Estimates, from a fitted model

# ML-estimated lattice parameter [Å]; ML-estimated formation enthalpy per atom [eV/atom]; ML-estimated Debye temperature [kelvins]
tetragonal Ge₂Os₂Tb (I4/mmm): 4.122 -0.47 269
hexagonal AgDySe (P-62m): 6.55 -1.18 229
hexagonal Au₁₆Ce₉Cl₃ (P6₃/m): 7.61 -1.00 158
cubic Mg₂SeTl (Fm-3m): 5.421 -0.62 189
cubic Li₅.₅PSe₄.₂Cl₁.₅O₁.₀₅ (F-43m): 9.77 -1.41 248
Fm-3m Co2MnSn0.49Sb0.51: 5.870 -0.19 368
cubic Cl₆GdNaRb₂ (Fm-3m): 10.04 -2.43 200
hexagonal Al₃Ho₂Zr₃ (P6₃/mcm): 7.58 -0.46 315